compound	space group	system	theory	remark	(1+/0) CTL above the VBM [eV]
germanium disulfide (GeS2)	I4_1/acd	P replacing S (PS)	ML-r2SCAN+rVV10 with HSE06 band edges	further charges may be stable	0.91
CsLaMo2O8	P-3m1	Cl replacing O (ClO)	ML-HSE06	further charges may be stable	3.86
HfGeO4	Cm	H on Ge's site	ML-HSE06	further charges may be stable	1.87
AlNbMoO7	P2_1/m	O vacancy (VO)	ML-HSE06	further charges may be stable	3.64
trirutile zinc antimonate	-	H interstitial (H_i)	ML-DD-RSH-CAM	further charges may be stable	4.11
neodymium indate (NdInO3)	Pnma	O self-interstitial (O_i)	ML-r2SCAN with HSE06 band edges	further charges may be stable; 4f levels left out	0.71
NdGaTe2	P2_1/m	Ga-on-Te antisite (GaTe)	ML-r2SCAN+rVV10 with HSE06 band edges	further charges may be stable; 4f levels left out	0.56
CaPtTeO6	P312	Ca vacancy (VCa)	ML-r2SCAN with HSE06 band edges	further charges may be stable	0.47
BaBi2O6	P-31m	K on Ba's site	ML-DD-RSH-CAM	further charges may be stable	1.78
palladium(II) selenide (PdSe)	P4_2/mbc	F replacing Se (FSe)	ML-HSE06	further charges may be stable	0.86
GdAlTiO5	P-1	Zr on Al's site	ML-r2SCAN with HSE06 band edges	further charges may be stable	4.08
BaNiC2	Amm2	Ba self-interstitial (Ba_i)	ML-r2SCAN with HSE06 band edges	further charges may be stable	0.93